| Compound | Theory | Remark | Electron barrier [eV] |
|---|---|---|---|
| P6/mmm LaGa2(0001) on Fm-3m SrS(100), fit 2 | ML-r2SCAN+rVV10 with HSE06 band edges | this method failed a lab check | 0.4 |
| trigonal Ta2N(0001)/cubic Gd2O3(110) interface | ML-r2SCAN+rVV10 with HSE06 band edges | this method failed a lab check; 4f levels left out | 1.2 |
| cubic Au(111)/orthorhombic Ba5Sb4(001) interface | ML-r2SCAN+rVV10 with HSE06 band edges | this method failed a lab check | 0.5 |
| Pm-3m LuMg(110) on Cmcm Al2TiO5(011) | ML-r2SCAN+rVV10 with HSE06 band edges | this method failed a lab check | 0.4 |
| hexagonal Ru(0001)/monoclinic HfZrO4(001) [ferroelectric hafnia (100)] interface | ML-r2SCAN+rVV10 with HSE06 band edges | this method failed a lab check | 1.9 |
| Pm-3m TmIn3(110) on P2/c ZnWO4(010) | ML-r2SCAN+rVV10 with HSE06 band edges | this method failed a lab check; 4f levels left out | 0.2 |
| C2/c Pd5B2(100) on I41/a BaWO4(001) | ML-r2SCAN+rVV10 with HSE06 band edges | this method failed a lab check | 1.9 |
| cubic Al(110)/rhombohedral FeBO3(10-14) interface | ML-r2SCAN+rVV10 with HSE06 band edges | this method failed a lab check | 1.0 |
| cubic Ca(111)/tetragonal Ba2ZrS4(001) interface | ML-r2SCAN+rVV10 with HSE06 band edges | this method failed a lab check | -1.0 |
| hexagonal Ti(0001)/rhombohedral CsICl2(01-12) interface | ML-r2SCAN+rVV10 with HSE06 band edges | this method failed a lab check | 1.9 |
| Pm-3m LaPd3(100) on I4/mmm Sr2TiO4(001) | ML-r2SCAN+rVV10 with HSE06 band edges | this method failed a lab check | 0.3 |
| cubic Nb3Au(110)/tetragonal GeO2(110) interface, coincidence cell 3 | ML-r2SCAN+rVV10 with HSE06 band edges | this method failed a lab check | 0.1 |
| hexagonal SrPd5(11-21)/cubic AlP(110) interface | ML-r2SCAN+rVV10 with HSE06 band edges | this method failed a lab check | 0.9 |
| cubic TaIr3(110)/tetragonal Bi2O2Te(101) interface | ML-r2SCAN+rVV10 with HSE06 band edges | this method failed a lab check | -0.5 |
| cubic HfN(100)/cubic GaP(110) interface | ML-r2SCAN+rVV10 with HSE06 band edges | this method failed a lab check | 1.5 |
| Im-3m Na(110) on Cmcm CaSO4(010) | ML-r2SCAN+rVV10 with HSE06 band edges | this method failed a lab check | 1.9 |
| cubic Ta(110)/trigonal PtS2(0001) interface | ML-r2SCAN+rVV10 with HSE06 band edges | this method failed a lab check | 0.8 |
| rhombohedral Pt3Te4(0001)/tetragonal Cu2CdSiTe4(110) interface | ML-r2SCAN+rVV10 with HSE06 band edges | this method failed a lab check | 0.8 |
| tetragonal Sn(110)/rhombohedral Ba3As2O8(0001) interface | ML-r2SCAN+rVV10 with HSE06 band edges | this method failed a lab check | 3.5 |
| monoclinic Pd5B2(100)/tetragonal BaO2(110) interface | ML-r2SCAN+rVV10 with HSE06 band edges | this method failed a lab check | 1.6 |
| tetragonal In(101)/orthorhombic CaSnO3(010) interface | ML-r2SCAN+rVV10 with HSE06 band edges | this method failed a lab check | 0.8 |
| hexagonal NbSi2(0001)/KICl2(01-12) (R-3m) interface | ML-r2SCAN+rVV10 with HSE06 band edges | this method failed a lab check | 1.6 |
| cubic Pt(110)/orthorhombic BaZnF4(010) interface | ML-r2SCAN+rVV10 with HSE06 band edges | this method failed a lab check | 2.4 |
| cubic TmMg(111)/orthorhombic Ca2Sn(100) interface | ML-r2SCAN+rVV10 with HSE06 band edges | this method failed a lab check; 4f levels left out | 0.1 |